These calculated values have been blurred a little, so none is exact

{"formula": "h-BN", "sg": "P63/mmc", "case": "Mg on B's site next to interstitial H", "xc": "approximate HSE", "complex binding energy (Mg(B)⁻ + Hᵢ⁺ → (Mg(B)-Hᵢ)⁰, energy released on pairing) [eV]": 3.28}
{"formula": "InGaZnO₄", "sg": "P2/m", "case": "pair made of hafnium on the indium site and the oxygen self-interstitial, chemically ordered alloy", "xc": "approximate HSE", "complex binding energy (Hf(In)⁺ + Oᵢ²⁻ → (Hf(In)-Oᵢ)⁻, energy released on pairing) [eV]": 1.18}
{"formula": "α-Al2O3", "sg": "R-3c", "case": "Y on Al's site next to Zn on Al's site", "xc": "approximate HSE", "complex binding energy (E_F = E_v + E_g/2, energy released on pairing) [eV]": 0.11}
{"formula": "zincblende ZnS", "sg": "F-43m", "case": "pair made of a zinc-site vacancy and a hydrogen interstitial defect", "xc": "approximate HSE", "remark": "the host may rearrange around v_Zn–H_i(+1)", "complex binding energy (V(Zn)⁰ + Hᵢ⁺ → (V(Zn)-Hᵢ)⁺, energy released on pairing) [eV]": 1.31}